Estimates, from a fitted model

For each compound: ML-estimated forbidden gap [eV]; ML-estimated static dielectric constant; ML-estimated enthalpy of formation from the elements [eV/atom]
NaPrS2 (#166) = 3.36 14 -2.06
ZnAlInS4 = 3.46 9 -1.06
KCuHgGe0.8Si0.2Se4 = 1.51 14 -0.55
Cu2.06Zn1.02Sn0.57Si0.328Ge0.082Se4 = 1.30 11 -0.48
Cs2BaGe2Se6 = 2.29 9 -1.14
Na3WO4F = 5.07 6.5 -2.43
AuI3 (gold triiodide) = 1.00 8 -0.06
Ca3In2N4 = 1.81 18 -0.73
OF (oxygen monofluoride) = 5.01 3.4 -0.08
Cd0.21Ga0.8Sb0.79Te0.2 = 0.77 15 -0.25
BaSiTe4Ag2 = 1.30 13 -0.63
In4Bi3Se10 = 0.90 54 -0.45
Mn2TlS2 = 1.92 18 -0.79
Pb3WBr1.84Cl0.16O5 = 3.27 26 -1.58
V2NiMgO7 = 2.14 9 -2.33
Cs2Hg3Br8 (#8) = 3.06 13 -1.06
GeSb (germanium antimonide) = 0.63 21 -0.02
SrTe0.95S0.05 = 3.54 10 -1.99
Cs0.8Na0.2O2 = 2.03 6.3 -0.97
Zn0.86Hg0.14Se = 1.75 11 -0.76
Ga10Pb3Se6S12 = 2.56 15 -0.80
YLiTeSe = 2.14 15 -1.70
LiTlTe2 = 0.54 20 -0.52
HgS0.15Se0.85Br = 2.16 18 -0.39